Task: estimate the ML-r2SCAN+rVV10 result for non-crystalline Ti–Ga–O (23.6 at.% Ti, 11.6 at.% Ga and 64.7 at.% O) (remark: a learned potential made the glass).
Answer: ρ 4.26 g/cm3

Q: What does ML-r2SCAN+rVV10 give for non-crystalline Mg–O–N (54.9 at.% Mg, 25.7 at.% O and 19.4 at.% N) (remark: a learned potential made the glass)?
A: The ρ is 2.75 g/cm3.

Task: estimate the ML-r2SCAN result for a-CoBC (atomic ratio Co:B:C = 68:23:9) (remark: a learned potential made the glass).
Answer: ρ 8.01 g/cm3

Q: What does ML-r2SCAN+rVV10 give for non-crystalline InTe (atomic ratio In:Te = 8:92) (remark: a learned potential made the glass)?
A: The ρ is 5.79 g/cm3.

Task: estimate the ML-r2SCAN+rVV10 result for non-crystalline Hf–Al–Ta–O (16.4 at.% Hf, 16.4 at.% Al, 2.8 at.% Ta and 64.4 at.% O) (remark: a learned potential made the glass).
Answer: ρ 7.03 g/cm3

Task: estimate the ML-r2SCAN+rVV10 result for non-crystalline GeSeS (atomic ratio Ge:Se:S = 14:49:37) (remark: a learned potential made the glass).
Answer: ρ 3.40 g/cm3

Q: What does ML-r2SCAN+rVV10 give for non-crystalline Ti–Hf–Y–O (14.5 at.% Ti, 12.8 at.% Hf, 7.3 at.% Y and 65.5 at.% O) (remark: a learned potential made the glass)?
A: The ρ is 6.40 g/cm3.

Q: What does ML-r2SCAN+rVV10 give for non-crystalline Sn–P–In–Ga–O (10.2 at.% Sn, 10.2 at.% P, 9.2 at.% In, 4.4 at.% Ga and 66.1 at.% O) (remark: a learned potential made the glass)?
A: The ρ is 5.18 g/cm3.

Q: What does ML-r2SCAN give for non-crystalline TaSiB (atomic ratio Ta:Si:B = 43:19:38) (remark: a learned potential made the glass)?
A: The ρ is 11.47 g/cm3.

Q: What does ML-r2SCAN+rVV10 give for non-crystalline Si–Zr–Te–O (16.7 at.% Si, 13.7 at.% Zr, 3 at.% Te and 66.7 at.% O) (remark: a learned potential made the glass)?
A: The ρ is 3.75 g/cm3.

Q: What does ML-r2SCAN+rVV10 give for amorphous Nb58Ba31Co7Si4 oxide (remark: a learned potential made the glass)?
A: The ρ is 4.79 g/cm3.

Q: What does ML-r2SCAN+rVV10 give for non-crystalline Hf–Zr–Si–Al–O–N (23.1 at.% Hf, 6.1 at.% Zr, 4.7 at.% Si, 2.2 at.% Al, 49.2 at.% O and 14.7 at.% N) (remark: a learned potential made the glass)?
A: The ρ is 7.88 g/cm3.

Q: What does ML-r2SCAN give for amorphous Mg84Si16 (remark: a learned potential made the glass)?
A: The ρ is 2.17 g/cm3.

Q: What does ML-r2SCAN+rVV10 give for non-crystalline Hf–La–Al–O (19.5 at.% Hf, 8.7 at.% La, 7.9 at.% Al and 63.9 at.% O) (remark: a learned potential made the glass)?
A: The ρ is 7.49 g/cm3.

Task: estimate the ML-r2SCAN+rVV10 result for amorphous Ag85Pb15 oxynitride with 11% N (remark: a learned potential made the glass).
Answer: ρ 7.83 g/cm3

Task: estimate the ML-r2SCAN+rVV10 result for non-crystalline Hf–La–Ge–O (24.4 at.% Hf, 6.2 at.% La, 3.8 at.% Ge and 65.6 at.% O) (remark: a learned potential made the glass).
Answer: ρ 8.27 g/cm3

Q: What does ML-r2SCAN+rVV10 give for non-crystalline B–La–Mg–O (30.5 at.% B, 6.9 at.% La, 3.3 at.% Mg and 59.3 at.% O) (remark: a learned potential made the glass)?
A: The ρ is 3.25 g/cm3.

Q: What does ML-r2SCAN+rVV10 give for non-crystalline NbBSe (atomic ratio Nb:B:Se = 3:6:91) (remark: a learned potential made the glass)?
A: The ρ is 4.13 g/cm3.

Task: estimate the ML-r2SCAN+rVV10 result for amorphous Zn56Y35K9 oxide (remark: a learned potential made the glass).
Answer: ρ 5.13 g/cm3

Q: What does ML-r2SCAN give for a-TaMoNi (atomic ratio Ta:Mo:Ni = 64:26:10) (remark: a learned potential made the glass)?
A: The ρ is 14.41 g/cm3.

Task: estimate the ML-r2SCAN+rVV10 result for amorphous Si93Ba7 oxide (remark: a learned potential made the glass).
Answer: ρ 2.51 g/cm3

Task: estimate the ML-r2SCAN+rVV10 result for non-crystalline Ga–Zn–Ge–Si–O (22.6 at.% Ga, 9.7 at.% Zn, 5.2 at.% Ge, 2.8 at.% Si and 59.7 at.% O) (remark: a learned potential made the glass).
Answer: ρ 4.90 g/cm3

Q: What does ML-r2SCAN+rVV10 give for non-crystalline Pb–Bi–O (23.7 at.% Pb, 21 at.% Bi and 55.3 at.% O) (remark: a learned potential made the glass)?
A: The ρ is 8.24 g/cm3.

Task: estimate the ML-r2SCAN+rVV10 result for amorphous Ta53Nb38Al9 oxide (remark: a learned potential made the glass).
Answer: ρ 5.84 g/cm3